Neural-network predictions for known or invented materials (not simulated directly).

With ML-r2SCAN, we obtain for monoclinic Lu2RaF8 [C2/m, no. 12] a hole mass of 8 m_e.
With ML-r2SCAN, we obtain for SrGa2SiGeO8 [P-1] a hole mass of 11 m_e.
Calculations on orthorhombic CuBaAsS3 [Pbam, no. 55] with ML-r2SCAN yield a hole mass of 2.0 m_e.
With ML-r2SCAN, we obtain for orthorhombic HfNaFr5F10 [Amm2, no. 38] a hole mass of 11 m_e.
With ML-r2SCAN, without spin-orbit coupling, averaged at 300 K, over all directions, we obtain for trigonal Cr2SrO6 [P-31m, no. 162] a mean hole mass of 3 mₑ.
Calculations on monoclinic C3H9Br3GaOP [Cc, no. 9] with ML-r2SCAN+rVV10 yield a hole mass of 10 m_e.
With ML-r2SCAN, we obtain for triclinic In2CrSc3TeO12 [P1, no. 1] a hole mass of 11 m_e.
With ML-r2SCAN, we obtain for tetragonal Sc3Li4AsS8 [P-4b2, no. 117] a hole mass of 0.6 m_e.
With ML-r2SCAN+U, we obtain for rhombohedral Na9Li3Fe6P8O32 [R3, no. 146] a hole mass of 37 m_e.
With ML-r2SCAN, we obtain for CaDy6Y2HfSe15 [P1] a hole mass of 0.7 m_e.
Calculations on tetragonal ScAg2BSe4 [I-4, no. 82] with ML-HSE06 with spin-orbit coupling where it matters, averaged at 300 K, over all directions yield a mean hole mass in HSE06 of 1.3 mₑ.
With ML-r2SCAN+rVV10, we obtain for monoclinic ZnPdB2O6 [P2_1/c, no. 14] a hole mass of 2.8 m_e.
With ML-r2SCAN+rVV10, we obtain for orthorhombic TaO4B [Imma, no. 74] a hole mass of 2.1 m_e.
With ML-r2SCAN+rVV10, we obtain for orthorhombic K6H4S [Cmcm, no. 63] a hole mass of 6 m_e.
Calculations on rhombohedral RhAg2NaF6 [R-3, no. 148] with ML-r2SCAN yield a hole mass of 11 m_e.
Calculations on monoclinic CoInMgO4 [C2/m, no. 12] with ML-r2SCAN+U yield a hole mass of 4 m_e.
Calculations on cubic HfMnBa2O6 [Fm-3m, no. 225] with ML-r2SCAN yield a hole mass of 2.2 m_e.
Calculations on SrNiCoO4 [P-1] with ML-r2SCAN+U yield a hole mass of 3 m_e.
Calculations on Li2ZnNb4O12 [P1] with an ML model of a calculation of effective masses (r2SCAN on HSE06's structure, without spin-orbit coupling) yield a mean hole mass of 4 mₑ.
With ML-r2SCAN, we obtain for monoclinic HgCa2O2Cl2 [C2/m, no. 12] a hole mass of 2.8 m_e.
With ML-r2SCAN, we obtain for monoclinic MgO2H2 [Cm, no. 8] a hole mass of 3 m_e.
With ML-r2SCAN, we obtain for triclinic Cu3P2Se8 [P-1, no. 2] a hole mass of 2.1 m_e.
With ML-r2SCAN+rVV10, we obtain for monoclinic PbSrK2Br6 [P2_1/c, no. 14] a hole mass of 3.2 m_e.
With ML-r2SCAN+rVV10, we obtain for triclinic Zn9H9Cl2NO [P-1, no. 2] a hole mass of 2.0 m_e.
Calculations on monoclinic Mg2O3H3Br [C2/m, no. 12] with ML-r2SCAN yield a hole mass of 3.2 m_e.
Calculations on Ag2TiTe3 [Cc] with ML-r2SCAN+rVV10 yield a hole mass of 0.7 m_e.
With ML-r2SCAN, we obtain for trigonal ZrAgLiF6 [P-31c, no. 163] a hole mass of 9 m_e.
With ML-r2SCAN+U, we obtain for monoclinic Ga8CaSr3O16 [C2/m, no. 12] a hole mass of 5 m_e.
Calculations on rhombohedral Hf2MgLi2N4 [R-3m, no. 166] with ML-r2SCAN+rVV10 yield a hole mass of 0.8 m_e.
Calculations on monoclinic KSi2S4 [Cm, no. 8] with ML-r2SCAN+rVV10 yield a hole mass of 2.8 m_e.
Calculations on orthorhombic AuGa3NaO6 [Pnma, no. 62] with ML-r2SCAN yield a hole mass of 5 m_e.
Calculations on rhombohedral VNbZrCs2O7 [R-3, no. 148] with ML-r2SCAN+U yield a hole mass of 10 m_e.